formula & symmetry & system & functional & remark & result \\
\hline
silver arsenide Ag$_3$As$_{11}$ & Cm & (100) surface, from the bulk band edges & ML-DFT (r2SCAN) & - & ionization energy 4.57 eV \\
magnesium nickel oxide MgNiO$_2$ & P3m1 & - & ML-hybrid DFT (HSE06) & - & static permittivity 9.0 \\
TiAl(101) on PbF2(111) (fluorite structure) & - & - & ML-r²SCAN+rVV10 with HSE06 band edges & - & electron barrier 1.94 eV \\
WSi$_2$(110) contact to ML SnSe$_2$ & - & - & ML-r²SCAN+rVV10 with HSE06 band edges & this method failed a lab check & electron barrier 0.11 eV \\
Hf4MgBe4Ag2N10 & P-1 & neutral N vacancy, N-rich & ML-DFT (r2SCAN) & - & defect formation energy 0.11 eV \\
KCaCN$_8$ & Fddd & - & ML-DFT (r2SCAN) & - & phonon-limited resistivity at 300 K 64 μΩ cm \\
YAg$_4$Al$_2$ intermetallic & I4/mmm & (114) surface & ML-DFT (r2SCAN) & - & surface energy 1.15 J/m2 \\
GaNb4Te8 & R3m & - & ML-r²SCAN+rVV10 & - & bulk modulus 59 GPa \\